{"compound": "CoPS (cobalt phosphosulphide)", "space_group": "Pbca, No. 61", "system": "neutral sulfur-site vacancy, S-rich regime", "method": "ML-r²SCAN+rVV10", "ΔE_f [eV]": 3.8}
{"compound": "Ba2GaPb4Zr3", "space_group": "P-4m2, No. 115", "system": "neutral lead-site vacancy, Pb-rich regime", "method": "ML-DFT (r2SCAN)", "ΔE_f [eV]": 1.9}
{"compound": "Ga4Rh2Sc5", "space_group": "Pbam, No. 55", "system": "neutral scandium-site vacancy, Sc-rich regime", "method": "ML-DFT (r2SCAN)", "ΔE_f [eV]": 2.1}
{"compound": "LuO6TaV2", "space_group": "R3, No. 146", "system": "neutral oxygen-site vacancy, O-rich regime", "method": "ML-DFT (r2SCAN)", "ΔE_f [eV]": 6.3}
{"compound": "Ba2Ti13O22", "space_group": "P21", "system": "neutral Ti vacancy, Ti-rich", "method": "ML-DFT (r2SCAN)", "ΔE_f [eV]": 2.0}
{"compound": "AgBiS", "space_group": "Pnma, No. 62", "system": "neutral silver-site vacancy, Ag-rich regime", "method": "ML-DFT (r2SCAN)", "ΔE_f [eV]": 0.1}
{"compound": "AuBa2Hf", "space_group": "Fm-3m, No. 225", "system": "neutral barium-site vacancy, Ba-rich regime", "method": "ML-r²SCAN+rVV10", "ΔE_f [eV]": 1.0}
{"compound": "ordered Mg0.5Hg0.5Se", "space_group": "Pmn21, No. 31", "system": "neutral selenium-site vacancy, Se-rich regime", "method": "ML-r²SCAN+rVV10", "ΔE_f [eV]": 1.9}
{"compound": "Mn5Pd10Ag4Sb", "space_group": "R-3m", "system": "neutral Ag vacancy, Ag-rich", "method": "ML-DFT (r2SCAN)", "ΔE_f [eV]": 1.0}
{"compound": "O9Pr4Sr3", "space_group": "P-3m1, No. 164", "system": "neutral oxygen-site vacancy, O-rich regime", "method": "ML-DFT (r2SCAN)", "ΔE_f [eV]": 6.4}
{"compound": "AsBeLiO4", "space_group": "I-4, No. 82", "system": "neutral oxygen-site vacancy, O-rich regime", "method": "ML-DFT (r2SCAN)", "ΔE_f [eV]": 3.2}
{"compound": "Ba3In2Sn2", "space_group": "Immm, No. 71", "system": "neutral indium-site vacancy, In-rich regime", "method": "ML-DFT (r2SCAN)", "ΔE_f [eV]": 1.4}